Si–amorphous Ta₂Ti₂O₉ interface by ML-r2SCAN with hybrid band edges (remark: a learned potential made the glass; this method failed a lab check) => CBO (Ta₂Ti₂O₉ relative to Si) 0.3 eV